Surrogate-model predictions

Task: estimate the ML-r2SCAN+rVV10 result for R3̄m As(0001) on a P6₃/mmc WS₂(0001) substrate (remark: this method failed a lab check: work of separation).
Answer: work of interfacial separation 0.32 J/m^2

Q: What does ML-r2SCAN+rVV10 give for Pm3̄m ScRh₃(100) on a Fm3̄m Xe(111) substrate (remark: this method failed a lab check: work of separation)?
A: The work of interfacial separation is 0.32 J/m^2.

Q: What does ML-r2SCAN+rVV10 give for I4/mmm In(110) on a Fm3̄m Pt(110) substrate?
A: The work of interfacial separation is 3.83 J/m^2.

Task: estimate the ML-r2SCAN+rVV10 result for I4/mcm Ta₅Si₃(110) on a Pm3̄m FeNi₃(110) substrate.
Answer: work of interfacial separation 5.2 J/m^2

Q: What does ML-r2SCAN+rVV10 give for I4/mmm NbGa3(112) on P4/nmm ZrSiSe(001)?
A: The work of interfacial separation is 1.08 J/m^2.

Q: What does ML-r2SCAN+rVV10 give for Fm3̄m Rh(110) on a P6₃/mmc TlInS₂(101̄0) substrate (remark: this method failed a lab check: work of separation)?
A: The work of interfacial separation is 2.17 J/m^2.

Q: What does ML-r2SCAN+rVV10 give for Fm-3m K2Se(111) on I4/mmm Sr3Ti2O7(001)?
A: The work of interfacial separation is 0.36 J/m^2.

Q: What does ML-r2SCAN+rVV10 give for I4/mcm Mo5Si3(110) on R-3m PdCoO2(01-15)?
A: The work of interfacial separation is 3.48 J/m^2.

Q: What does ML-r2SCAN+rVV10 give for P6̄m2 LiPd(101̄1) on a Fm3̄m Pb(111) substrate?
A: The work of interfacial separation is 1.65 J/m^2.

Task: estimate the ML-r2SCAN+rVV10 result for Pm-3m ScPt(110) on P-3m1 Ta2C(0001).
Answer: work of interfacial separation 3.8 J/m^2

Q: What does ML-r2SCAN+rVV10 give for LaOBr(001) covered by Cu₃Au(111) (remark: this method failed a lab check: a work of adhesion's change between two substrates)?
A: The work of separation (WoS) is 0.42 J/m^2.

Task: estimate the ML-r2SCAN+rVV10 result for I4₁md NbP(001) on a Pm3̄m Ti₃InN(100) substrate.
Answer: work of interfacial separation 3.73 J/m^2

Task: estimate the ML-r2SCAN+rVV10 result for Fm-3m ThO2(111) on Fm-3m NaCl(100).
Answer: work of interfacial separation 0.25 J/m^2

Task: estimate the ML-r2SCAN+rVV10 result for I4/mmm Ba₂HfS₄(110) on a P1̄ Bi₄O₇(010) substrate.
Answer: work of interfacial separation 0.28 J/m^2

Task: estimate the ML-r2SCAN+rVV10 result for Pmmn Cu₃Al(001) on a P4/mmm TlAlF₄(001) substrate (remark: this method failed a lab check: work of separation).
Answer: work of interfacial separation 0.36 J/m^2

Task: estimate the ML-r2SCAN+rVV10 result for R-3m NaHoS2(10-14) on P41212 TeO2(110).
Answer: work of interfacial separation 0.69 J/m^2